# Output of a DFT surrogate for real and hypothetical materials

Calculations on Ba₂MgAl₂Cu₃Sn₂ in #115 with ML-r2SCAN yield a bulk elastic modulus of 53 GPa.
Calculations on Zr₃TcRu₂ in #65 with ML-r2SCAN yield a bulk elastic modulus of 192 GPa.
Calculations on Sc5Ge6Mo3Rh2O4 in Cm with ML-r2SCAN yield a bulk elastic modulus of 145 GPa.
Calculations on IrZn4C3 in R-3m with ML-r2SCAN yield a bulk elastic modulus of 154 GPa.
With ML-r2SCAN, we obtain for Ho₈ScTi₃Ru₄O₂₄ in #2 a bulk elastic modulus of 198 GPa.
Calculations on WReRu₂ in #10 with ML-r2SCAN yield a bulk elastic modulus of 337 GPa.
Calculations on La3RhIr3 in Pnma with ML-r2SCAN yield a bulk elastic modulus of 114 GPa.
Calculations on ZrAu₃ in #139 with ML-r2SCAN yield a bulk elastic modulus of 155 GPa.
With ML-r2SCAN+rVV10, we obtain for Gd7DySb8Te8 in P-1 a bulk elastic modulus of 58 GPa.
With ML-r2SCAN, we obtain for Sr₃Pt₃Sn in #63 a bulk elastic modulus of 67 GPa.
Calculations on Mg4Au5Bi in P4/mmm with ML-r2SCAN yield a bulk elastic modulus of 84 GPa.
With ML-r2SCAN, we obtain for Ni₂AlTaO₆ in #11 a bulk elastic modulus of 199 GPa.